{"compound": "tetragonal As2Ba4S", "space_group": "I-42d", "system": "(101) slab", "method": "ML-r2SCAN+rVV10", "IP [eV]": 2.93}
{"compound": "Li3La7TbAl7Te17", "space_group": "R3m", "system": "(0001) surface", "method": "ML-r2SCAN+rVV10", "remark": "4f levels left out", "IP [eV]": 4.18}
{"compound": "SrCl2", "space_group": "P42/mnm", "system": "(112) surface", "method": "ML-r²SCAN", "IP [eV]": 7.34}
{"compound": "P2Te2Se", "space_group": "Cc", "system": "(010) surface", "method": "ML-r2SCAN+rVV10", "IP [eV]": 5.13}
{"compound": "Ba2InPaO6", "space_group": "R-3", "system": "(3-1-21) surface", "method": "ML-r²SCAN", "IP [eV]": 4.78}
{"compound": "GaAl2N3", "space_group": "Cmc21", "system": "(010) surface", "method": "ML-LDA", "IP [eV]": 6.00}
{"compound": "monoclinic CsI4Y", "space_group": "C2/c", "system": "(110) slab", "method": "ML-r2SCAN+rVV10", "IP [eV]": 5.86}
{"compound": "triclinic AgHfNaTe3", "space_group": "P-1", "system": "(221) slab", "method": "ML-r2SCAN+rVV10", "IP [eV]": 4.86}
{"compound": "Th7HfN8H8", "space_group": "F-43m", "system": "(110) surface", "method": "ML-r²SCAN", "IP [eV]": 3.82}
{"compound": "rhombohedral O32Sr2Zr15", "space_group": "R-3", "system": "(40-41) slab", "method": "ML-r²SCAN", "IP [eV]": 6.60}
{"compound": "rhombohedral KScSe2", "space_group": "R-3m", "system": "(0001) slab", "method": "ML-r2SCAN+rVV10", "IP [eV]": 1.67}
{"compound": "orthorhombic MgO5Sn2", "space_group": "Cmcm", "system": "(010) slab", "method": "ML-r²SCAN", "IP [eV]": 7.17}
{"compound": "trigonal Cl3Cr2Cs3I6", "space_group": "P-3m1", "system": "(0001) slab", "method": "ML-r2SCAN+rVV10", "IP [eV]": 5.61}
{"compound": "cubic BaMgO6SrW", "space_group": "F-43m", "system": "(111) slab", "method": "ML-r2SCAN+rVV10", "IP [eV]": 4.34}
{"compound": "orthorhombic CuGaHfS3", "space_group": "Pnma", "system": "(001) slab", "method": "ML-r²SCAN", "IP [eV]": 5.09}
{"compound": "orthorhombic Al2Be2O5", "space_group": "Imm2", "system": "(010) slab", "method": "ML-r²SCAN", "IP [eV]": 6.94}